These calculated values have been blurred a little, so none is exact.

Next is a (10-11) grain boundary in Ru with interstitial C at site 1, where approximate r²SCAN (VASP, on a learned potential's structure, cutoff ev: 450, mesh ang: 32, semicore: True) puts the grain boundary segregation energy per defect at about -0.43 eV.
In the approximate r²SCAN description of interfacial P-site Se in the In<sub>0.5</sub>Al<sub>0.5</sub>P/In<sub>0.5</sub>Ga<sub>0.5</sub>P(001) heterostructure (incorporated dose: 0.78x10^14 at/cm2), the E<sub>seg</sub> (relative to bulk In<sub>0.5</sub>Ga<sub>0.5</sub>P) is 0.21 eV.
As for Ge replacing Al, Ga or In at the interface of In<sub>0.5</sub>Al<sub>0.5</sub>As grown on (001) In<sub>0.5</sub>Ga<sub>0.5</sub>As (incorporated dose: 1.44x10^14 at/cm2), the E<sub>seg</sub> (relative to bulk In<sub>0.5</sub>Ga<sub>0.5</sub>As) with approximate HSE comes out at about 0.02 eV.
For the barrier height for electrons going from the bottom layer to the top layer for a vertical SnS<sub>2</sub>/WSe<sub>2</sub> heterostructure of monolayers, the approximate r²SCAN+rVV10 with HSE06 band edges value is about -1.03 eV.
System: N<sub>C</sub>–Ti<sub>Si</sub> in 4H-SiC; functional: approximate HSE; binding energy (positive means attraction) for neutral pair from neutral constituents: 1.32 eV.
The approximate HSE functional places the migration energy along [0 1 0] for N migration by the vacancy mechanism in TiO2 (I41/amd, anatase, on O's site, paired with a vacancy of O, charge +1) (remark: The lowest form's or the saddle's largest moves, in the smaller cell and then in HSE06, add up to over 0.8 Å, so HSE06's value is less sure) at about 1.71 eV.
Q: What is the approximate r²SCAN+rVV10 ideal work of separation (unrelaxed) for the Ni(110)–single-layer SnS interface (remark: the sheet didn't stay whole)? A: 2.75 J/m2.
Going by approximate r²SCAN+rVV10 with HSE06 band edges, the barrier height for electrons going from the bottom layer to the top layer for a vertical MoSSe/WSSe heterostructure of monolayers should be -0.6 eV.
For the energy at the Ga site in bulk Al<sub>0.25</sub>Ga<sub>0.75</sub>As relative to the main interface site for substitutional Fe on the Al or Ga site at the Al<sub>0.25</sub>Ga<sub>0.75</sub>As/GaAs(001) heterointerface (incorporated dose: 1.56x10^14 at/cm2), the approximate r²SCAN value is about -0.09 eV.
Evaluating the max. E<sub>TS</sub> over solute jumps for Sn migration by the vacancy mechanism in C (Fd-3m, diamond-cubic, on C's site, paired with a vacancy of C, charge -2) (remark: r2SCAN's barrier changed by -0.90 eV from the smaller supercell to the larger, so it may not be converged in the cell's size) with approximate r²SCAN gives about 9.86 eV.
Approximate r²SCAN (VASP, relaxed, force limit: 0.01) predicts the change in n-type Schottky barrier height for substitutional B on Si site 11 (7 Ti and 2 Si neighbors) in the film of the amorphous Ti<sub>0.50</sub>Si<sub>0.50</sub>/Si contact (sample 8) to be 0.08 eV.
The short answer is that the approximate dielectric-dependent hybrid + SOC barrier height for holes going from the first layer to the second layer for BaHf0.5Sn0.5O3/BaZr0.5Sn0.5O3 on BaHf0.5Sn0.5O3(001) is about 0.13 eV.
The approximate r²SCAN+rVV10 with HSE06 band edges data give the barrier height for electrons going from the substrate to the film for WSe<sub>2</sub>(0001) covered by trigonal La<sub>2</sub>O<sub>3</sub>(0001) as 2.14 eV.
Next is Al on Ge's site next to Si on Ge's site in diamond-cubic Ge (Fd-3m), where approximate HSE puts the binding energy (positive means attraction) for Fermi level at the valence band maximum at about 0.24 eV.
Approximate HSE binding energy (positive means attraction) for neutral pair from neutral constituents for Cu<sub>Zn</sub>–Zn<sub>i</sub> in wurtzite ZnO: 2.82 eV.
Evaluating the (+/0) charge transition level below the CBM for F on O's site next to N on O's site in Si2N2O (Cmc21) with approximate HSE gives about 5.53 eV.
